These calculated values have been blurred a little, so none is exact

Calculations on the V_Al-H_i complex in θ-Al2O3 (C2/m) with approximate HSE06 yield a binding energy of the 0 complex of 1.64 eV.

Calculations on Sc on Hf's site next to Ti on Hf's site in polar orthorhombic HfO2 with approximate HSE06 (remark: some electrons of Sc_Hf–Ti_Hf(-6) may be the host's own; Sc_Hf–Ti_Hf(-6) may not be converged) yield a binding energy (Fermi level at the conduction band's bottom) of -0.5 eV.

With approximate HSE06, we obtain for substitutional B on the Al site and one C atom in place of a host N atom on neighbouring sites in w-AlN a binding energy (positive if they attract) (B_Al(+1) + C_N(+1) → B_Al–C_N(+2)) of 1.8 eV.

With approximate HSE06, we obtain for the Be_Ga-Ga_As complex in cubic GaAs an energy lowering upon pairing, Be_Ga(-1) + Ga_As(-1) → Be_Ga–Ga_As(-2) of -0.45 eV.

Calculations on Sn at a site normally held by Ge with a single H interstitial as its nearest neighbour in diamond-cubic Ge (Fd-3m) with approximate HSE06 yield a fixed-charge binding energy (q = -1) of -0.55 eV.

With approximate HSE06, we obtain for one S atom in place of a host O atom next to the C-on-O substitution in α-quartz SiO2 (remark: C_O–S_O(-1) has rearranged away from the named sites) a complex binding energy, C_O(-1) + S_O(0) → C_O–S_O(-1) of 0.96 eV.

Calculations on F at an O site next to substitutional Zr on the Y sublattice in bixbyite Y2O3 with approximate HSE06 yield a stabilization energy of the pair in F_O(+1) + Zr_Y(+1) → F_O–Zr_Y(+2) of 0.07 eV.

Calculations on C on O's site next to Mg on Zr's site in monoclinic ZrO2 with approximate HSE06 (remark: C_O(+6) may not be converged) yield a pair binding energy at total charge +4 of 3.24 eV.

With approximate HSE06, we obtain for a vacancy left by a missing Hf atom with W on the Hf sublattice as its nearest neighbour in Hf0.5Zr0.5O2 in hafnia's polar orthorhombic form, with Hf and Zr in alternate (001) planes (remark: W_Hf–v_Hf(-5) may not be converged; W_Hf–v_Hf can rearrange into a lower defect; v_Hf can rearrange into a lower defect; a level of W_Hf–v_Hf may be missing) a binding energy (positive if they attract) (W_Hf(-1) + v_Hf(-4) → W_Hf–v_Hf(-5)) of 0.03 eV.

With approximate HSE06, we obtain for the Ti_Ga-V_O pair in beta-Ga2O3 (C2/m) a binding energy (positive if they attract) (Ti_Ga(0) + v_O(0) → Ti_Ga–v_O(0)) of -0.41 eV.

Calculations on a H atom at an interstitial site beside Mg replacing a Cu atom in Cu2O (Pn-3m) with approximate HSE06 (remark: the host may rearrange around Mg_Cu–H_i(0); the host may rearrange around Mg_Cu(-1); the host may rearrange around H_i(-1)) yield a binding energy with the Fermi level at the conduction band's bottom of 1.61 eV.

With approximate HSE06, we obtain for S on the As site paired with a vacant Ga site in CuAu-I ordered InGaAs2 (an ordered alloy) (remark: S_As–v_Ga(0) may not be converged; v_Ga can rearrange into a lower defect) a binding energy (positive if they attract) (S_As(+1) + v_Ga(-1) → S_As–v_Ga(0)) of 0.68 eV.

Calculations on Al in place of one Sn atom next to N replacing an O atom in rutile SnO2 (P42/mnm) with approximate HSE06 (remark: the host may rearrange around Al_Sn–N_O(0)) yield a E_B (neutral) of 0.41 eV.

With approximate HSE06, we obtain for Al on In's site next to interstitial H in bixbyite In2O3 (Ia-3) a binding energy in the neutral charge state of 0.15 eV.

With approximate HSE06, we obtain for Si in place of one B atom beside an As atom occupying a B site in zinc-blende BAs a pair binding energy (As_B(+2) + Si_B(+1) → As_B–Si_B(+3)) of -1.01 eV.

Calculations on the Zn_Si-Ni_i complex in silicon with approximate HSE06 yield a binding energy at E_F = the valence band's top of 0.98 eV.

Calculations on the P_Si substitutional defect next to the N-on-O substitution in zircon, ZrSiO4 with approximate HSE06 yield a binding energy (positive if they attract) (between neutral defects) of 4.23 eV.

Calculations on the 1NN complex of H at an interstitial site with a single Ti vacancy in rutile TiO2 with approximate HSE06 (remark: sensitive to the host's soft mode; the host may rearrange around v_Ti–H_i(0); the host may rearrange around v_Ti(0)) yield a binding energy in the neutral charge state of 2.15 eV.

Calculations on Mn substituting for Ga beside In substituting for Ga in wurtzite GaN (P63mc) with approximate HSE06 yield a binding energy (positive if they attract) (In_Ga(0) + Mn_Ga(+1) → In_Ga–Mn_Ga(+1)) of 0.21 eV.

Calculations on Sn at a site normally held by C with S at a site normally held by C as its nearest neighbour in diamond (C) with approximate HSE06 (remark: S_C–Sn_C(-2) has rearranged away from the named sites; the host may rearrange around S_C–Sn_C(-2); S_C–Sn_C(-2) may not be converged) yield a binding energy of the pair in charge state -2 of 1.32 eV.

With approximate HSE06, we obtain for the B_Mg substitutional defect with a vacancy left by a missing O atom as its nearest neighbour in B1 MgO (remark: B_Mg–v_O can rearrange into a lower defect) a binding energy of the +1 complex of 0.49 eV.

With approximate HSE06, we obtain for Y on the Ca sublattice paired with substitutional O on the F site at nearest-neighbour distance in CaF2 (Fm-3m) a reaction energy gain for O_F(-1) + Y_Ca(+1) → O_F–Y_Ca(0) of 1.02 eV.

With approximate HSE06, we obtain for an Al atom occupying a Sc site beside Al in place of one Sc atom in bixbyite Sc2O3 a neutral complex dissociation energy of -0.51 eV.

Calculations on O occupying one N site next to a single Si atom replacing B in h-BN (P63/mmc) with approximate HSE06 (remark: O_N–Si_B(-2) may not be converged) yield a binding energy (positive if they attract) (O_N(-1) + Si_B(-1) → O_N–Si_B(-2)) of 1.65 eV.